# ML estimates for materials that may not exist (not simulated directly)

compound	functional	remark	ideal work of separation [J m-2]
Ca (111)/MnP-structured NiSi (111)	ML-r²SCAN+rVV10	this method failed a lab check	2.51